LiBiO2 [Cc] was studied in ML-HSE06, where its predicted Eg equals 2.72 eV. Within ML-HSE06, ZrAgB₅O₁₀ [P1̄, No. 2] is found to have a predicted Eg of 5.16 eV. Au₂MnSe₆ [C2/m, No. 12] was studied in ML-HSE06, where its predicted Eg equals 0.00 eV. V₃Mo₂O₁₂ [Pbcn, No. 60] was studied in ML-HSE06, where its predicted Eg equals 0.36 eV. Within ML-HSE06, HfWSnO₅ [C2/c, No. 15] is found to have a predicted Eg of 1.11 eV. Cs₄Na₂Te₃C₄O₉ [R3̄m, No. 166] was studied in ML-HSE06, where its predicted Eg equals 2.01 eV. Within ML-HSE06, Sr₂(SO₄)S [Pbcm, No. 57] is found to have a predicted Eg of 4.57 eV. Within ML-HSE06, TlBaMnCl₅ [C2/c, No. 15] is found to have a predicted Eg of 5.27 eV. BSbTe [R3m] was studied in ML-HSEsol, where its predicted Eg equals 0.58 eV. VRuO₂ [Pc, No. 7] was studied in ML-GW (G0W0 from HSE06), where its predicted Eg equals 0.21 eV. Within ML-DD-RSH-CAM with spin-orbit coupling, ordered Mg₀.₅Hg₀.₅O [P4/nmm, No. 129] is found to have a predicted Eg of 2.95 eV. Y₂NiTiO₆ [P2₁/c, No. 14] was studied in ML-HSE06, where its predicted Eg equals 4.43 eV. CdPr₂Hf₃O₁₀ [Cmcm, No. 63] was studied in ML-HSE06 (remark: 4f levels left out), where its predicted Eg equals 4.94 eV. Within ML-HSE06, ordered BaSe₀.₇₅S₀.₂₅ [Pmmm, No. 47] is found to have a predicted Eg of 2.86 eV. Ba3Mo2P2O16 [Pnma] was studied in ML-HSE06, where its predicted Eg equals 4.38 eV. Within ML-HSE06, CsNaSnS₃ [P1̄, No. 2] is found to have a predicted Eg of 3.30 eV. SrLaAlTiO₆ [F4̄3m, No. 216] was studied in ML-DD-RSH-CAM with spin-orbit coupling, where its predicted Eg equals 5.48 eV. Cs₂RbGdF₆ [P2₁/c, No. 14] was studied in ML-HSE06, where its predicted Eg equals 8.09 eV. Within ML-DD-RSH-CAM with spin-orbit coupling, U₃Ni₃Sb₄ [I4̄3d, No. 220] is found to have a predicted Eg of 0.46 eV. Within ML-HSE06, PtCo₃(ScO₄)₄ [Pm, No. 6] is found to have a predicted Eg of 0.70 eV. Within ML-HSE06, Na2ZnAsH [P21/m] is found to have a predicted Eg of 2.08 eV. FrTlAt₂O₆ [Pm, No. 6] was studied in ML-HSE06, where its predicted Eg equals 2.55 eV. Rb4H2BrCl [P2/m] was studied in ML-HSE06, where its predicted Eg equals 4.44 eV. Within ML-HSE06, KBi₁₈WI₄Cl₆ [P1, No. 1] is found to have a predicted Eg of 0.78 eV. La3Pu3PaO13 [R3] was studied in ML-HSE06, where its predicted Eg equals 2.72 eV. Within ML-HSE06, LiPa₃O₈ [I4/mmm, No. 139] is found to have a predicted Eg of 4.37 eV. Y₃MgSn₂ [Pmn2₁, No. 31] was studied in ML-HSE06, where its predicted Eg equals 0.00 eV. NbBe₁₆Sn₇Ge₈Sb₃₂ [P4̄, No. 81] was studied in ML-HSE06, where its predicted Eg equals 0.45 eV. Ti₄O₃N₂ [P3, No. 143] was studied in ML-HSE06, where its predicted Eg equals 0.00 eV. MgMnCuSb5Se10 [P21/m] was studied in ML-HSE06, where its predicted Eg equals 0.79 eV. LiMg₁₆Ga₈Ag₇Te₃₂ [Cm, No. 8] was studied in ML-DD-RSH-CAM with spin-orbit coupling, where its predicted Eg equals 2.02 eV. Ba₂Ra₄TiPo₂O₁₂ [Fddd, No. 70] was studied in ML-GW (G0W0 from r²SCAN), where its predicted Eg equals 3.12 eV.